Machine-learning estimates, not calculations

formula  functional  remark  work of separation [J/m²]
Fd-3m LuIr2(110) on Pm-3m LuMg(110)  surrogate r2SCAN+rVV10  -  4.06
Im-3m Cr(110) on P-6m2 LiPd(10-10)  surrogate r2SCAN+rVV10  -  3.65
Im-3m W(110) on F-43m ScNiSb(110)  surrogate r2SCAN+rVV10  this method failed a lab check: work of separation  3.75
Im-3m Fe(110) on R-3m CdCN2(11-20)  surrogate r2SCAN+rVV10  this method failed a lab check: work of separation  1.65
P4_2/mnm MoO2(100) on P2_1/c TaON(100)  surrogate r2SCAN+rVV10  this method failed a lab check: work of separation  3.16
P2_1/m ZrS3(001) on I-42d CuGaS2(110)  surrogate r2SCAN+rVV10  -  0.35
Cmc2_1 Cs2Se3(010) on Fd-3m C(100)  surrogate r2SCAN+rVV10  -  0.72
Pm-3m Po(100) on I4/mcm Hf2Ge(211)  surrogate r2SCAN+rVV10  -  1.75
Pm-3n V3Sb(100) on P42/nmc ZrO2(001)  surrogate r2SCAN+rVV10  this method failed a lab check: work of separation  2.23
Fm-3m Ir2P(110) on P63mc MoN(10-11)  surrogate r2SCAN+rVV10  -  3.32
Ga(010) in contact with Ta2C(0001)  surrogate r2SCAN+rVV10  this method has passed no lab check, and failed one on pairs that react  3.87
Sr(001) in contact with NaCl(110)  surrogate r2SCAN+rVV10  this method failed a lab check: a work of adhesion's change between two substrates  0.44
F-43m AlP(110) on Fm-3m KCl(110)  surrogate r2SCAN+rVV10  -  0.36
Ce(111) in contact with NbO(110)  surrogate r2SCAN+rVV10  this method has passed no lab check, and failed one on pairs that react  3.15
Im-3m W(110) on F-43m GaAs(111)A  surrogate r2SCAN+rVV10  this method failed a lab check: work of separation  2.69
P6/mmm La10Si8O3(10-10) on P4/mbm V3B2(100)  surrogate r2SCAN+rVV10  -  3.36